formula  space group  case  functional  remark  result
GaCd2AgSe4  No. 121  H_i  ML-HSE06 hybrid DFT  further charges may be stable  trap level Et − Ev (+/0) 1.4 eV
GeBCP  No. 160  -  ML-r2SCAN meta-GGA  -  G 163 GPa
ZrNi on ZnS(110)  -  -  ML-r2SCAN with HSE06 band edges  this method failed a lab check  electron injection barrier 1.0 eV
Na2BO3H  No. 62  -  ML-HSE06 hybrid DFT  -  estimated E_gap 5.5 eV
Ni2IrPdIn4  R-3m  -  ML-r2SCAN meta-GGA  -  G 37 GPa
Ca2Cu2Zn  Immm  -  ML-r2SCAN meta-GGA  without LO-TO splitting  highest phonon wavenumber at q = 0 (without LO–TO splitting) 206 cm^-1
NdScO3(100) (Pnma)/Ge2Sb2Te5(0001) (P-3m1)  -  -  ML-r2SCAN+rVV10 with HSE06 band edges  4f levels left out  barrier height for holes going from NdScO3 to Ge2Sb2Te5 -2.4 eV
Sr2Ca4Pt9  P-1  -  ML-r2SCAN meta-GGA  -  enthalpy of formation -1.0 eV/atom